Properties predicted by machine learning (not calculations).

Mg-Y-Si-O-N glass (cation ratio Mg:Y:Si = 39:31:30, N/(N+O) = 0.08); an ML model of a learned potential; specific mass 3.71 g cm⁻³
Ca2VS3F2 (space group Pnma); ML-r²SCAN; bulk modulus B 57 GPa
TaMoN on top of In2AsP(001); ML-r²SCAN; γ_int 0.35 J/m²
Si–Te–S glass (35 at.% Si, 39 at.% Te and 26 at.% S); ML-r2SCAN+rVV10 (remark: a learned potential made the glass); gravimetric density 3.42 g cm⁻³
HfNb3Fe8 (space group P3m1); ML-r²SCAN; Drude plasma energy ħΩ_p 2.60 eV
Nb3Re2Sb2(001) surface (space group I4/mmm); ML-r²SCAN; work function 4.41 eV
Ag2InAlO4 (space group Pnnm); ML-r2SCAN+rVV10 (remark: without LO-TO splitting); maximum zone-center phonon frequency (no LO-TO splitting) 732 1/cm
crystalline Hf3WN4 on amorphous Al2O3; ML-r²SCAN (remark: a learned potential made the glass; this method failed a lab check); effective workfunction Φ_eff 4.87 eV
MnIn2Ni9 (space group P21/m); ML-r²SCAN; enthalpy of formation -0.08 eV per atom
Rb2UO2Se2 (space group C2/m); ML-r2SCAN+rVV10; predicted bandgap energy 1.36 eV
Li3SrGaSe4 (space group Pnma); ML-r²SCAN; hole effective mass 0.92 m0
Sc2MgZr (space group Fd-3m); ML-r²SCAN; bulk modulus B 59 GPa